Estimated by a model fitted to DFT

| formula | theory | remark | work of separation [J/m²] |
|---|---|---|---|
| BaBiO₃(101̄) [C2/m]/TiPtSn(110) [F4̄3m] interface | ML-estimated r2SCAN+rVV10 | - | 3.08 |
| PtGe(011) [Pnma]/Ni(100) [Fm3̄m] interface | ML-estimated r2SCAN+rVV10 | - | 3.03 |
| YbPd(111) [Pm3̄m]/Ho(0001) [P6₃/mmc] interface | ML-estimated r2SCAN+rVV10 | - | 2.88 |
| Ir(001) on Sn-ended SrSnO3(010) (orthorhombic perovskite structure) | ML-estimated r2SCAN+rVV10 | this method failed a lab check: a work of adhesion's change between two substrates | 2.39 |